Machine-learning estimates, not calculations

rhombohedral RbPrSe₂ (0001)/wurtz-stannite Cu₂HgSiS₄ (010) by ML-estimated r²SCAN+rVV10 → work of separation 0.33 J/m²
AlB2-type YSi₂ (112̄0)/orthorhombic YSi (001) by ML-estimated r²SCAN+rVV10 → work of separation 1.49 J/m²
Fm-3m Au(111) on R-3m Ge4As2Te7(0001) by ML-estimated r²SCAN+rVV10 (remark: this method failed a lab check: work of separation) → work of separation 0.79 J/m²
AuCu3-type TmIn₃ (110)/cubic GaP (110) by ML-estimated r²SCAN+rVV10 (remark: this method failed a lab check: work of separation) → work of separation 1.38 J/m²
tetragonal Hf₂Si (001)/hexagonal AuSn (101̄1) by ML-estimated r²SCAN+rVV10 → work of separation 3.39 J/m²
orthorhombic YGe (010)/bcc Mo (111) by ML-estimated r²SCAN+rVV10 → work of separation 3.08 J/m²
fcc Au (100)/tetragonal Cu₂ZnSiTe₄ (001) by ML-estimated r²SCAN+rVV10 (remark: this method failed a lab check: work of separation) → work of separation 1.26 J/m²
Fe(110) on Y2O3(110) (bixbyite structure) by ML-estimated r²SCAN+rVV10 (remark: this method failed a lab check: a work of adhesion's change between two substrates) → work of separation 1.23 J/m²
cubic C (111)/rhombohedral CaCO₃ (0001) by ML-estimated r²SCAN+rVV10 → work of separation 0.46 J/m²
tetragonal ZrH₂ (101)/hexagonal C (0001) by ML-estimated r²SCAN+rVV10 → work of separation 0.48 J/m²
cubic ZrMo₂ (111)/monoclinic ZnSiO₃ (100) by ML-estimated r²SCAN+rVV10 (remark: this method failed a lab check: work of separation) → work of separation 3.44 J/m²
tetragonal TiH₂ (112)/hexagonal WN (101̄0) by ML-estimated r²SCAN+rVV10 → work of separation 2.63 J/m²
hexagonal LaGa₂ (101̄2)/antiperovskite Ti₃InN (100) by ML-estimated r²SCAN+rVV10 → work of separation 2.55 J/m²
Fm-3m Th(100) on R-3m BaTiF6(10-10) by ML-estimated r²SCAN+rVV10 (remark: this method failed a lab check: work of separation) → work of separation 0.93 J/m²
cubic Laves phase PrPt₂ (110)/cubic KHgF₃ (110) by ML-estimated r²SCAN+rVV10 (remark: this method failed a lab check: work of separation) → work of separation 3.23 J/m²
orthorhombic PtGe (011)/cubic VN (100) by ML-estimated r²SCAN+rVV10 → work of separation 1.4 J/m²
tetragonal BaWO₄ (001)/cubic Ba₂MgWO₆ (100) by ML-estimated r²SCAN+rVV10 → work of separation 1.16 J/m²
monoclinic Cu₂SnS₃ (010)/monoclinic Sr₂B₂O₅ (001) by ML-estimated r²SCAN+rVV10 → work of separation 1.05 J/m²
Fm-3m GeTe(111) on P63/mmc MoSe2(0001) by ML-estimated r²SCAN+rVV10 → work of separation 0.3 J/m²
tetragonal TiAlN₂ (001) [rock salt (100)]/tetragonal ZrO₂ (100) by ML-estimated r²SCAN+rVV10 (remark: this method failed a lab check: work of separation) → work of separation 2 J/m²
cubic BaMoO₃ (100)/α-Ta (110) by ML-estimated r²SCAN+rVV10 → work of separation 3.56 J/m²
CsCl-type NdZn (111)/rhombohedral RbTbS₂ (101̄4) by ML-estimated r²SCAN+rVV10 (remark: this method failed a lab check: work of separation) → work of separation 1.31 J/m²
C49 ZrSi₂ (010)/cubic SrN₂O₆ (100) by ML-estimated r²SCAN+rVV10 (remark: this method failed a lab check: work of separation) → work of separation 2.94 J/m²
Pt (001)/Al-terminated Ti₃AlC₂ (0001) (312 MAX structure) interface by ML-estimated r²SCAN+rVV10 (remark: this method has passed no lab check, and failed one on pairs that react) → work of separation 5.58 J/m²
α-W (111)/cubic FeRh (100) by ML-estimated r²SCAN+rVV10 → work of separation 5.83 J/m²
tetragonal SrGa₄ (101)/chalcopyrite AgAlTe₂ (110) by ML-estimated r²SCAN+rVV10 (remark: this method failed a lab check: work of separation) → work of separation 1.04 J/m²
C40 NbGe₂ (101̄1)/rhombohedral Ti₂O₃ (011̄2) by ML-estimated r²SCAN+rVV10 → work of separation 1.73 J/m²
cubic GeTe (110)/tetragonal ThOTe (001) by ML-estimated r²SCAN+rVV10 → work of separation 0.39 J/m²
CrB-type NiB (010)/rhombohedral Sb (0001) by ML-estimated r²SCAN+rVV10 → work of separation 1.14 J/m²
tetragonal Nb₅Si₃ (100)/cubic HfB₁₂ (100) by ML-estimated r²SCAN+rVV10 → work of separation 4.96 J/m²
tetragonal Ta₂Ni (110)/orthorhombic CaBr₂ (100) by ML-estimated r²SCAN+rVV10 (remark: this method failed a lab check: work of separation) → work of separation 1.15 J/m²
Pm-3m MgAu(110) on Cmce BaB2Se6(001) by ML-estimated r²SCAN+rVV10 (remark: this method failed a lab check: work of separation) → work of separation 0.54 J/m²